# Estimates from a network trained on simulations for possibly hypothetical materials

ML-DFT-r2SCAN run on orthorhombic Sc3La (space group Imm2, orthorhombic) finished: shear modulus = 26 GPa
ML-r²SCAN+rVV10 with HSE06 band edges run on AgIn5Se8(001)/cuprous oxide (111) heterojunction finished: valence offset (film less substrate) = -0.6 eV
ML-r²SCAN, quasi-harmonic to first order run on monoclinic Lu15Mg5C3N2 (space group P2/m, monoclinic) finished: mean linear thermal expansion at 300 K by r2SCAN = 9 10⁻⁶/K
ML-r²SCAN+rVV10 with HSE06 band edges run on Li(110) on CaO(001) (rock salt structure) finished: electron barrier = 1.3 eV
ML-DFT-r2SCAN run on amorphous zirconia with a crystalline technetium metal gate (remark: a learned potential made the glass) finished: unrelaxed work of separation = 2.4 J/m²
ML-r²SCAN+rVV10 run on cubic Sr6Bi2NS (space group Fm-3m, cubic) finished: bulk modulus = 42 GPa
ML-DFT-HSE06 run on triclinic Ca4TiN4 (space group P-1, triclinic), Tl-on-Ca substitution (remark: further charges may be stable) finished: transition level above valence band (+1/0) = 1.3 eV
ML-r²SCAN+rVV10 run on monolayer PtSe2 on Cr(100) finished: unrelaxed work of separation = 4.2 J/m²
ML-DFT-r2SCAN run on Ba5AlAt5 (space group C2/m), (100) surface finished: work function = 2.6 eV
ML-r²SCAN+rVV10 run on orthorhombic Sm2Cu3Sn3 (space group Pmmm, orthorhombic) finished: bulk modulus = 86 GPa
ML-r²SCAN+rVV10 with HSE06 band edges run on rhenium(0001)/strontium molybdate (001) (scheelite structure) interface finished: electron barrier = 1.0 eV
ML-DD-RSH-CAM run on triclinic PtSi3P2 (space group P1, triclinic), Se-on-P substitution (remark: further charges may be stable) finished: transition level above valence band (+1/0) = 0.9 eV
ML-DFT-r2SCAN run on monoclinic Bi2SO5 (space group P2/c, monoclinic), temperature: 300 finished: mean lattice thermal conductivity with one isotope of each element at 300 K by the Boltzmann equation in r2SCAN = 1.0 W/(m K)
ML-DFT-r2SCAN run on hexagonal ScIr3As2 (space group P6/mmm, hexagonal) finished: resistivity at 300 K = 68 μΩ cm
ML-DFT-HSE06 run on orthorhombic Li2AcAlS4(100) (space group Ama2, orthorhombic), from the bulk band edges finished: ionization potential = 6.1 eV
ML-DFT-r2SCAN run on monoclinic Ni5CoS4 (space group C2, monoclinic) finished: bulk modulus = 128 GPa